Estimates, from a fitted model

For each compound: ML-estimated energy gap [eV]; ML-estimated thermal conductivity [W/(cm K)]; ML-estimated static permittivity; ML-estimated formation enthalpy [eV/atom]
Br1 Sb1 Si1 = 1.8, 0.0347, 9.3, -0.36
Tl1.5Al0.5O3 = 2.3, 0.0340, 15.3, -1.44
K1 O9 Sc5 Sr1 = 5.1, 0.0307, 17.0, -3.62
Br1 I1 Sr1 = 5.5, 0.0074, 8.9, -2.24
Ca2 Ga1 Te5 Y1 = 1.1, 0.0086, 15.6, -1.36
Ba0.1Sr0.9P2O6 = 7.7, 0.0198, 7.0, -2.85
Mn1 Na1 O8 W2 = 2.4, 0.0219, 14.8, -2.22
Rb2Pt0.08Pd0.92C2 = 2.6, 0.0207, 10.0, -0.04
Ag2 Al2 Se6 Si1 = 2.7, 0.0050, 9.0, -0.70
BaAg2Ge0.15Si0.85Se4 = 1.8, 0.00437, 11.9, -0.88
B6 Ba2 Ge1 O12 = 4.8, 0.0233, 7.7, -2.75
Hf0.8Pt0.2O2 = 3.0, 0.0389, 17.7, -3.21
Cu1.6Zn1.25Sn0.588Ge0.392Se4 = 1.2, 0.0227, 12.0, -0.50
Ag2HgI2.8Br1.2 = 2.5, 0.00237, 8.2, -0.40
Ga0.9Sb1.1Se0.15 = 0.60, 0.0429, 17.1, -0.23
MgCu1.3Zn0.7O3 = 1.8, 0.0446, 11.0, -1.77
BaCuEr0.15S3Sc0.85 = 2.1, 0.0130, 15.7, -1.89
In0.9CuGePb0.1Se4 = 1.4, 0.0143, 12.1, -0.45
Sb0.96Bi2.04Te4 (space group C2/m) = 0.15, 0.0105, 166, -0.16
Cs1 In1 S4 Si1 = 3.5, 0.0097, 8.0, -1.09
Ca12 Ga2 S20 Sr5 = 3.6, 0.0232, 11.0, -2.24
GaC0.2N0.8 (space group P63mc) = 3.0, 0.350, 10.4, -0.59
Ag1 Pr1 Se3 Zn1 = 1.7, 0.0073, 15.7, -1.21
In2AlP0.5As2.5 = 1.3, 0.0433, 12.9, -0.41